Rough figures, taken from calculations and perturbed at random.

Density functional theory with approximate PBE0 puts the complex binding energy (Mg_Al× + Mg_Al× → (Mg_Al-Mg_Al)×, isolated defects minus complex) for the Mg–Mg complex (Mg_Al–Mg_Al) in rhombohedral LaAlO3 (R-3c) (remark: the host may rearrange around Mg_Al–Mg_Al(0)) at about 0.6 eV.
Note on the F–F complex (F_i–F_O) in monoclinic ZrO2 (remark: F_O–F_i(+2) can rearrange into a lower defect; F_O–F_i can rearrange into a lower defect; F_i(+1) can rearrange into a lower defect; F_i can rearrange into a lower defect): complex binding energy (F_O• + F_i• → (F_O-F_i)••, isolated defects minus complex) with approximate HSE06 hybrid DFT is about -0.5 eV.
The approximate r2SCAN meta-GGA prediction for the complex binding energy (Te_Si× + Te_Si× → (Te_Si-Te_Si)×, isolated defects minus complex) of the Te–Te complex (Te_Si–Te_Si) in diamond cubic Si is 1.1 eV.
Applied to the Li–Mg complex (Li_i–Mg_Si) in α-quartz SiO2 (remark: the host may rearrange around Mg_Si(0)), approximate PBE0 gives the complex binding energy (Mg_Si× + Li_i• → (Mg_Si-Li_i)•, isolated defects minus complex) as 0.95 eV.
Note that the approximate PBE0 complex binding energy (N_O••••• + Y_Zr′ → (N_O-Y_Zr)••••, isolated defects minus complex) for N on O's site next to Y on Zr's site in HfZrO4 (Pc, an ordered alloy) (remark: the host may rearrange around N_O–Y_Zr(+4); N_O–Y_Zr(+4) may not be converged; the host may rearrange around N_O(+5); N_O(+5) may not be converged) is about 0.75 eV.
At the approximate r2SCAN meta-GGA level, the complex binding energy (As_Si• + B_C′ → (As_Si-B_C)×, isolated defects minus complex) for As on Si's site next to B on C's site in 4H-SiC (P63mc) is about 1.5 eV.
Using approximate r2SCAN meta-GGA, we find that the complex binding energy (Al_Zr• + La_Hf• → (Al_Zr-La_Hf)••, isolated defects minus complex) for the La–Al complex (La_Hf–Al_Zr) in ordered Hf0.5Zr0.5O2 (Pc, an ordered alloy) (remark: the host may rearrange around Al_Zr–La_Hf(+2); the host may rearrange around Al_Zr(+1); the host may rearrange around La_Hf(+1)) is about 0.6 eV.
The table lists the approximate HSE06 hybrid DFT complex binding energy (n-type limit, EF = Ec, isolated defects minus complex) for the vacancy–Y complex (V_O–Y_Ti) in anatase TiO2 (remark: Y_Ti–v_O(+1) is lower with its parts further apart) as 0.1 eV.
Question: For Ga on Zn's site next to N on O's site in InGaZnO4 (P2/m, an ordered alloy), what is the complex binding energy (Ga_Zn• + N_O′ → (Ga_Zn-N_O)×, isolated defects minus complex) in approximate PBE0? Answer: about 0.82 eV.
With approximate r2SCAN meta-GGA, the complex binding energy (W_Hf′′′′ + H_i′ → (W_Hf-H_i)′′′′′, isolated defects minus complex) for W on Hf's site next to interstitial H in HfZrO4 (Pc, an ordered alloy) (remark: some electrons of W_Hf–H_i(-5) may be the host's own; W_Hf–H_i(-5) may not be converged; the host may rearrange around W_Hf–H_i(-5); some electrons of W_Hf(-4) may be the host's own) is about 0.32 eV.
For reference, the approximate r2SCAN meta-GGA complex binding energy (N_Ge′ + O_i× → (N_Ge-O_i)′, isolated defects minus complex) for the O–N complex (O_i–N_Ge) in α-Ge is 0.84 eV.
We report the approximate r2SCAN meta-GGA complex binding energy (N_O• + Zr_Al• → (N_O-Zr_Al)••, isolated defects minus complex) for the Zr–N complex (Zr_Al–N_O) in corundum (Al2O3) as -0.1 eV.
Property: complex binding energy (Al_Ga× + Li_Ga′′ → (Al_Ga-Li_Ga)′′, isolated defects minus complex); system: the Li–Al complex (Li_Ga–Al_Ga) in monoclinic Ga2O3; approximate HSE06 hybrid DFT value: about 0.46 eV.
With approximate PBE0, the complex binding energy (Hf_Si× + O_i• → (Hf_Si-O_i)•, isolated defects minus complex) for the O–Hf complex (O_i–Hf_Si) in alpha-quartz SiO2 (remark: Hf_Si–O_i(+1) is lower with its parts further apart) is about 1.23 eV.
Within approximate HSE06 hybrid DFT, the complex binding energy (n-type limit, EF = Ec, isolated defects minus complex) for the vacancy–vacancy complex (V_P–V_Ga) in cubic GaP (remark: the host may rearrange around v_Ga–v_P(-4); v_Ga can rearrange into a lower defect; v_P(-3) can rearrange into a lower defect; v_P can rearrange into a lower defect; a lower state of v_P(-3) may be missing) comes to about 0.07 eV.
Q: What is the approximate HSE06 hybrid DFT complex binding energy (EF = Ev + Eg/2, isolated defects minus complex) for the N–Fe complex (N_O–Fe_Ga) in β-Ga2O3? A: 0.2 eV.
